ML estimates for known or invented materials (not calculations):

| compound | space group | system | theory | remark | result |
|---|---|---|---|---|---|
| Cu$_3$Al on top of a-ZrO$_2$ | - | - | ML-r²SCAN | a learned potential made the glass; this method failed a lab check | effective metal work function 3.96 eV |
| Mo$_3$In on top of a-HfO$_2$ | - | - | ML-r²SCAN | a learned potential made the glass | rigid work of separation 1.05 J/m2 |
| GdGeAlO$_5$ | No. 144 | - | ML-r²SCAN | - | formation energy -2.93 eV/atom |
| Fe10Ge7 | P-31m | - | ML-r²SCAN | - | B$_0$ 131 GPa |
| β-Al0.75In0.5Ga0.75O3/β-Al1.25Ga0.75O3 on β-Al1.25In0.25Ga0.5O3(001) | - | - | an ML model of a dielectric-dependent hybrid with spin–orbit coupling | this method failed a lab check | barrier height for electrons going from β-Al$_{0.75}$In$_{0.5}$Ga$_{0.75}$O$_3$ to β-Al$_{1.25}$Ga$_{0.75}$O$_3$ 1.15 eV |
| orthorhombic perovskite-structured LaInO$_3$ (100)–Mg (0001) interface | - | - | ML-r2SCAN+rVV10 with HSE06 band edges | - | n-type SBH 0.66 eV |
| NaTlTe2 | I-42d | - | ML-r2SCAN+rVV10 | - | electron effective mass 0.212 m_0 |
| a-Te$_{0.84}$Si$_{0.1}$Ga$_{0.06}$ | - | - | ML-HSE06 | a learned potential made the glass | predicted band gap (tail states excluded) 1.30 eV |
| ScMg2PN4 | I-42m | - | ML-HSE06 | - | predicted energy band gap 4.04 eV |
| Cs2Mo3Te4 | Pm-3m | - | ML-r²SCAN | - | electron effective mass 1.65 m_0 |
| ordered In$_{0.5}$Al$_{0.5}$P(11$\bar{2}$0) | No. 156 | - | ML-r2SCAN+rVV10 | - | surface energy γ 0.86 J/m2 |
| In0.375Al0.0625Ga0.5625P/AlP on GaAs(001) | - | - | ML-HSE06 with spin–orbit coupling | this method failed a lab check | barrier height for electrons going from In$_{0.375}$Al$_{0.0625}$Ga$_{0.5625}$P to AlP -0.56 eV |
| SrVO$_3$–Si (100) interface, with interfacial Pd | - | - | ML-r2SCAN with HSE06 band edges | this method failed a lab check | n-type SBH 0.46 eV |
| Ba5In2Sb6 | Pbam | In migration by the interstitial mechanism, charge: 2, path: the easiest | ML-r2SCAN+rVV10 on a learned potential's paths | - | migration energy 0.68 eV |
| Re on CdZnTe2(110) | - | - | ML-r²SCAN | - | energy per unit interface area 1.72 J/m2 |
| Ba$_2$NaInS$_6$ | No. 122 | - | ML-r2SCAN+rVV10 | - | average LTC at 300 K excluding isotope scattering, from r2SCAN Boltzmann transport calculations 0.87 W/(m·K) |
| Ra$_2$La$_2$Se$_5$(130) | No. 63 | - | ML-r2SCAN+rVV10 | - | IP 4.57 eV |
| Fe$_{0.52}$Ba$_{0.31}$Co$_{0.17}$ amorphous alloy | - | - | ML-r²SCAN | a learned potential made the glass | volumetric mass density 5.64 g/cc |
| a-Te$_{0.4}$Se$_{0.35}$Sn$_{0.19}$Ge$_{0.06}$ | - | - | ML-r2SCAN with HSE06's shift | a learned potential made the glass; this method failed a lab check | predicted optical band gap E$_g$ from the Tauc plot 0.65 eV |
| GaP0.375Sb0.625/In0.5Ga0.5As0.625Sb0.375 on InP(001) | - | - | ML-HSE06 with spin–orbit coupling | this method failed a lab check | barrier height for holes going from GaP$_{0.375}$Sb$_{0.625}$ to In$_{0.5}$Ga$_{0.5}$As$_{0.625}$Sb$_{0.375}$ -0.07 eV |
| junction between In$_{0.625}$Al$_{0.0625}$Ga$_{0.3125}$As and Al$_{0.5}$In$_{0.5}$As, pseudomorphic on AlAs$_{0.5625}$Sb$_{0.4375}$(001) | - | - | ML-HSE06 with spin–orbit coupling | this method failed a lab check | barrier height for electrons going from In$_{0.625}$Al$_{0.0625}$Ga$_{0.3125}$As to In$_{0.5}$Al$_{0.5}$As 0.53 eV |
| a-Ge$_{0.53}$Te$_{0.34}$As$_{0.13}$ | - | - | ML-r²SCAN | a learned potential made the glass | ε$_s$ 27.6 |
| monolayer SnO on Td-MoTe2 | - | - | ML-r2SCAN+rVV10 | - | unrelaxed W$_{sep}$ 0.20 J/m2 |
| a-La$_{0.43}$Ti$_{0.26}$Sc$_{0.17}$Zr$_{0.14}$O$_{1.7}$ | - | - | ML-r²SCAN | a learned potential made the glass | ε$_s$ 23.9 |
| Ti$_2$W$_2$Mn(100) | No. 139 | - | ML-r²SCAN | - | work function φ 3.70 eV |
| Ag$_2$NbV$_2$S$_6$ | No. 1 | - | ML-r²SCAN | - | formation energy -0.92 eV/atom |
| In$_2$GeS | No. 122 | $\mathrm{Ge_{In}}$ | ML-r2SCAN+rVV10 with HSE06 band edges | further charges may be stable | (+/0) donor level above the valence band 0.66 eV |
| junction between Al$_{0.5}$Ga$_{0.5}$As$_{0.625}$P$_{0.375}$ and Al$_{0.0625}$Ga$_{0.9375}$As$_{0.75}$P$_{0.25}$, pseudomorphic on GaAs(110) | - | - | ML-HSE06 with spin–orbit coupling | this method failed a lab check | barrier height for electrons going from Al$_{0.5}$Ga$_{0.5}$As$_{0.625}$P$_{0.375}$ to Al$_{0.0625}$Ga$_{0.9375}$As$_{0.75}$P$_{0.25}$ -0.13 eV |
| a-Si$_{0.58}$Se$_{0.26}$As$_{0.16}$ | - | - | ML-r2SCAN+rVV10 | a learned potential made the glass | Young's modulus 50.9 GPa |
| BaSe$_3$(100) | No. 113 | from the bulk band edges | ML-r2SCAN+rVV10 | - | IP 5.68 eV |
| MoO$_2$ (10$\bar{1}$) (P2$_1$/c) deposited on SiO$_2$ (001) (P4$_3$2$_1$2) | - | - | ML-r2SCAN+rVV10 with HSE06 band edges | this method failed a lab check | n-type SBH 3.91 eV |
| ZrMnGa$_5$(111) | No. 123 | - | ML-r²SCAN | - | work function φ 4.26 eV |